Estimates, from a fitted model

For each compound: ML-estimated energy gap [eV]; ML-estimated highest phonon frequency [THz]; ML-estimated bulk modulus K [gigapascals]
Rb2ZrI4Br2 (Fm-3m, no. 225): 2.24 6.37 12.1
H18P2NC6Br (P2_1/c, no. 14): 5.39 98.7 8.8
NaTe2As: 0.84 6.10 22.6
TmFeGe2O6.93S0.07: 2.79 27.7 127
In0.88Ga0.12As0.56Sb0.44: 0.24 6.97 56
EuIn2Si4Ir4: 0.31 13.8 159
In0.9Mg0.1Sb0.97S0.03: 0.37 7.52 46.7
NaGeP: 1.25 10.8 43.5
Ga1.88Fe0.12O3: 4.09 23.0 196
Ba0.98Gd0.02IrO3: 0.29 18.8 135
Fe0.9Rh0.1S: 0.49 11.4 74
Cs2Li0.06Ag0.94Br2I: 3.55 5.37 14.0
K6Sc4Zn3Ge11Te26: 0.89 7.85 22.6
Rb4NdTe8: 1.02 5.59 18.9
Eu6Cr8SnTeS18: 1.06 11.0 73
Be0.9Co0.1O: 4.72 30.6 183
Bi2HBrO2: 2.34 46.0 39.3
CsNa5S3: 3.03 7.16 26.2
Cs3Sb0.58P1.42Cl9: 2.80 13.8 11.3
AgSb(SO4)2: 3.79 36.6 34.9
Ge0.1TeMg0.9: 2.49 8.27 37.4
Ca6YNb3O15: 4.34 24.2 125
Cd0.2In0.8As0.81S0.19: 0.58 8.82 58
KScSe2: 2.43 7.96 44.4